Estimated by a model fitted to DFT

compound	theory	remark	result
Ag(111) on a V2O5(001) substrate	ML-estimated r²SCAN+rVV10	this method failed a lab check: a work of adhesion's change between two substrates	ideal work of separation (W_sep) 0.82 J/m²
cubic PbTiO3(100) covered by P-AuBr(001)	ML-estimated r²SCAN+rVV10	-	separation work 0.34 J/m²
cubic SnTe(111) covered by tetragonal NbAs(103)	ML-estimated r²SCAN+rVV10	this method failed a lab check: work of separation	separation work 0.82 J/m²
orthorhombic InS(010) covered by matlockite-type CaHBr(001)	ML-estimated r²SCAN+rVV10	-	separation work 0.3 J/m²
Pbcn Mo2C(010) on Im-3m Nb(111)	ML-estimated r²SCAN+rVV10	-	separation work 5.38 J/m²
Sr(111) on KCl(001) (rock salt structure)	ML-estimated r²SCAN+rVV10	this method failed a lab check: a work of adhesion's change between two substrates	ideal work of separation (W_sep) 0.21 J/m²
cubic SrF2(110) covered by hexagonal Zn(0001)	ML-estimated r²SCAN+rVV10	this method failed a lab check: work of separation	separation work 0.37 J/m²
hexagonal CuScO2(10-10) covered by orthorhombic Ca2SnO4(010)	ML-estimated r²SCAN+rVV10	-	separation work 1.5 J/m²